Estimated by a model fitted to DFT

At the ML-estimated r2SCAN+rVV10 level, a film of Pnma CaSnO3(100) on R3c BiFeO3(11-20) shows an ideal work of separation (W_sep) of 2.95 J/m². At the ML-estimated r2SCAN+rVV10 level, Fm-3m Ir(110) on P63/m LaBr3(10-10) (remark: this method failed a lab check: work of separation) shows an ideal work of separation (W_sep) of 0.81 J/m². According to ML-estimated r2SCAN+rVV10, a film of Fm-3m Rb2Se(110) on P-43m Cu3TaS4(110) has an ideal work of separation (W_sep) of 1.2 J/m². At the ML-estimated r2SCAN+rVV10 level, a film of Imm2 Cu2GeTe3(010) on Fm-3m ThGe(100) shows an ideal work of separation (W_sep) of 1.15 J/m². According to ML-estimated r2SCAN+rVV10, Pm-3m YbHg(110) on P63mc AlN(11-20) (remark: this method failed a lab check: work of separation) has an ideal work of separation (W_sep) of 1.41 J/m². According to ML-estimated r2SCAN+rVV10, Pm-3m ZrRu(100) on R32 Ni3Se2(10-11) has an ideal work of separation (W_sep) of 3.06 J/m². At the ML-estimated r2SCAN+rVV10 level, a film of P-3m1 SnSe2(0001) on I41/amd ScPO4(100) shows an ideal work of separation (W_sep) of 0.24 J/m². According to ML-estimated r2SCAN+rVV10, a film of Fm-3m Th(100) on P42/mnm MgF2(110) (remark: this method failed a lab check: work of separation) has an ideal work of separation (W_sep) of 0.84 J/m².